# ML estimates for possibly hypothetical materials (not first-principles results)

Calculations on lithium replacing calcium in dicalcium germanate (Ca2GeO4) in P2_1/c, No. 14 (in the growth regime where the defect forms most readily) with ML-r2SCAN with HSE06 band edges (remark: further charges may be stable) yield a defect formation enthalpy with the Fermi energy at midgap of 0.40 eV.
With ML-r2SCAN+rVV10 with HSE06 band edges, we obtain for Th on Ca's site in SrCa2P2 in P-3m1 (in the growth that favours it most) (remark: further charges may be stable) a defect formation enthalpy with the Fermi energy at midgap of 0.15 eV.
Calculations on F on O's site in Sr2CaWO6 in P21/c (in the growth that favours it most) with ML-r2SCAN with HSE06 band edges (remark: further charges may be stable) yield a defect formation enthalpy with the Fermi energy at midgap of -0.74 eV.
Calculations on bromine in an interstitial position in zinc metagermanate (ZnGeO3) in R-3, No. 148 with an ML model of the study of a defect (r2SCAN, against HSE06's band edges) (remark: further charges may be stable) yield a defect formation enthalpy at mid-gap EF under the growth conditions most favourable to the defect of 7.20 eV.
Calculations on a copper vacancy in Cu2CdGeS2Se2 in Fmm2, No. 42 (in the growth regime where the defect forms most readily) with ML-r2SCAN+rVV10 with HSE06 band edges (remark: further charges may be stable) yield a defect formation enthalpy with the Fermi energy at midgap of 0.27 eV.
With ML-r2SCAN+rVV10 with HSE06 band edges, we obtain for sodium in an interstitial position in Cd4SSe3 in R3m, No. 160 (in the growth regime where the defect forms most readily) (remark: further charges may be stable) a defect formation enthalpy with the Fermi energy at midgap of -0.11 eV.
With ML-r2SCAN with HSE06 band edges, we obtain for barium replacing cesium in CsAgTe2 (cesium silver telluride) in P6_3/mmc, No. 194 (in the growth regime where the defect forms most readily) (remark: further charges may be stable) a defect formation enthalpy with the Fermi energy at midgap of 0.73 eV.
Calculations on vanadium replacing palladium in palladium thiophosphate (Pd3P2S8) in P-3m1, No. 164 (in the growth regime where the defect forms most readily) with ML-r2SCAN+rVV10 with HSE06 band edges (remark: further charges may be stable) yield a defect formation enthalpy with the Fermi energy at midgap of 1.43 eV.
Calculations on a vanadium-on-gadolinium antisite defect in GdBiV2O8 (gadolinium bismuth vanadium oxide) in I-4m2, No. 119 (in the growth regime where the defect forms most readily) with ML-r2SCAN with HSE06 band edges (remark: further charges may be stable) yield a defect formation enthalpy with the Fermi energy at midgap of 1.66 eV.
Calculations on vanadium replacing scandium in double perovskite Ca2ScSbO6 (in the growth regime where the defect forms most readily) with ML-r2SCAN with HSE06 band edges (remark: further charges may be stable) yield a defect formation enthalpy with the Fermi energy at midgap of 0.35 eV.
With ML-r2SCAN+rVV10 with HSE06 band edges, we obtain for a selenium vacancy in BiLiSe2 (bismuth lithium selenide) in Pnma, No. 62 (in the growth regime where the defect forms most readily) (remark: further charges may be stable) a defect formation enthalpy with the Fermi energy at midgap of 0.89 eV.
Calculations on lithium replacing cadmium in Cu2CdGeTe3S in Cm, No. 8 (in the growth regime where the defect forms most readily) with ML-r2SCAN+rVV10 with HSE06 band edges (remark: further charges may be stable) yield a defect formation enthalpy with the Fermi energy at midgap of 0.08 eV.
With ML-r2SCAN with HSE06 band edges, we obtain for chlorine replacing oxygen in KNaLaNbO5 in P4/nmm, No. 129 (in the growth regime where the defect forms most readily) (remark: further charges may be stable) a defect formation enthalpy with the Fermi energy at midgap of 0.68 eV.
Calculations on silicon replacing gallium in Ga2AlN3 (gallium aluminum nitride) in Imm2, No. 44 (in the growth regime where the defect forms most readily) with ML-r2SCAN with HSE06 band edges (remark: further charges may be stable) yield a defect formation enthalpy with the Fermi energy at midgap of -0.54 eV.
With ML-r2SCAN with HSE06 band edges, we obtain for nitrogen replacing oxygen in CuRhO2 (copper rhodium oxide) in R-3m, No. 166 (in the growth regime where the defect forms most readily) (remark: further charges may be stable) a defect formation enthalpy with the Fermi energy at midgap of 1.98 eV.
With an ML model of the study of a defect (r2SCAN, against HSE06's band edges), we obtain for aluminum replacing silicon in zinc orthosilicate-II (remark: further charges may be stable) a defect formation enthalpy at mid-gap EF under the growth conditions most favourable to the defect of 1.48 eV.
Calculations on vanadium replacing tellurium in Al2SiTe in I-42d, No. 122 (in the growth regime where the defect forms most readily) with ML-r2SCAN+rVV10 with HSE06 band edges (remark: further charges may be stable) yield a defect formation enthalpy with the Fermi energy at midgap of 2.97 eV.
Calculations on lithium replacing mercury in TiHg2O4 (titanium mercury oxide) in P4_2/mbc, No. 135 (in the growth regime where the defect forms most readily) with ML-r2SCAN with HSE06 band edges (remark: further charges may be stable) yield a defect formation enthalpy with the Fermi energy at midgap of 0.96 eV.
With ML-r2SCAN with HSE06 band edges, we obtain for nitrogen replacing selenium in Ta2Pt3Se8 (tantalum platinum selenide) in Pbam, No. 55 (in the growth regime where the defect forms most readily) (remark: further charges may be stable) a defect formation enthalpy with the Fermi energy at midgap of 2.50 eV.
With an ML model of the study of a defect (r2SCAN, against HSE06's band edges), we obtain for interstitial B in Al2AsP in P-4m2 (remark: further charges may be stable) a defect formation enthalpy at mid-gap EF under the growth conditions most favourable to the defect of 4.24 eV.
With ML-r2SCAN with HSE06 band edges, we obtain for cobalt replacing silicon in Na2CdSi2S6 in Cc, No. 9 (in the growth regime where the defect forms most readily) (remark: further charges may be stable) a defect formation enthalpy with the Fermi energy at midgap of 0.95 eV.
Calculations on copper in an interstitial position in defect chalcopyrite zinc aluminum telluride (in the growth regime where the defect forms most readily) with ML-r2SCAN+rVV10 with HSE06 band edges (remark: further charges may be stable) yield a defect formation enthalpy with the Fermi energy at midgap of 1.09 eV.
With ML-r2SCAN with HSE06 band edges, we obtain for chlorine replacing oxygen in PdHfO4 (palladium hafnium oxide) in Imma, No. 74 (in the growth regime where the defect forms most readily) (remark: further charges may be stable) a defect formation enthalpy with the Fermi energy at midgap of 2.02 eV.
Calculations on zinc in an interstitial position in Al4Sb3As in P-43m, No. 215 with an ML model of the study of a defect (r2SCAN+rVV10, against HSE06's band edges) (remark: further charges may be stable) yield a defect formation enthalpy at mid-gap EF under the growth conditions most favourable to the defect of 1.86 eV.